Cs4Tl2O [R-3m] by ML-hybrid DFT (HSE06) => estimated band gap 0.09 eV
Mg4Al6HgTe6Se8 [Cc] by ML-hybrid DFT (HSE06) => estimated band gap 2.65 eV
EuPt4B [Cmm2] by ML-hybrid DFT (HSE06) => estimated band gap 0.00 eV
TaGaNiCu [P-3m1] by ML-hybrid DFT (HSE06) => estimated band gap 0.00 eV
V4GaC2P [P-6m2] by ML-hybrid DFT (HSE06) => estimated band gap 0.00 eV
Ba4BiTaV6O22 [I-42m] by ML-hybrid DFT (HSE06) => estimated band gap 2.13 eV
MnBiTeO6 [P-31c] by ML-hybrid DFT (HSE06) => estimated band gap 1.61 eV
KTiPbCl6 [C2/c] by ML-hybrid DFT (HSE06) => estimated band gap 2.71 eV
AlGa7Fe21Ni3As8 [P3m1] by ML-hybrid DFT (HSE06) => estimated band gap 0.00 eV
KNaMg2Sb2 [P4mm] by ML-hybrid DFT (HSE06) => estimated band gap 1.58 eV
ScNbCo2Bi2 [Pmn21] by ML-G0W0 with spin-orbit coupling => estimated band gap 0.83 eV
Ca14SiAg7Au7O30 [Cmce] by ML-hybrid DFT (HSE06) => estimated band gap 2.50 eV
KRb2Ta3Se6 [I-42m] by ML-hybrid DFT (HSE06) => estimated band gap 0.88 eV
ThW4N12 [Im-3m] by ML-hybrid DFT (HSE06) => estimated band gap 0.00 eV
Ba3Al4In8O21 [Cmc21] by ML-hybrid DFT (HSE06) => estimated band gap 3.58 eV
NaAl5Bi3P4 [P21212] by ML-hybrid DFT (HSE06) => estimated band gap 0.00 eV
HYGaAsO6 [Pc] by ML-hybrid DFT (HSE06) => estimated band gap 5.19 eV
MnCrBi2 [P63/mmc] by ML-hybrid DFT (HSE06) => estimated band gap 0.00 eV
Mn3NbNiO8 [P-1] by ML-hybrid DFT (HSE06) => estimated band gap 2.14 eV
Mg2VBr6 [P-31m] by ML-hybrid DFT (HSE06) => estimated band gap 4.37 eV
TiV2MoO10 [P21] by ML-hybrid DFT (HSE06) => estimated band gap 3.18 eV
PtRhSe2IF [P-1] by ML-hybrid DFT (HSE06) => estimated band gap 0.25 eV
C5H3BrN2S [P21/c] by ML-hybrid DFT (HSE06) => estimated band gap 3.39 eV
Ag2Ga2GeO6 [P-421m] by ML-hybrid DFT (HSE06) => estimated band gap 2.20 eV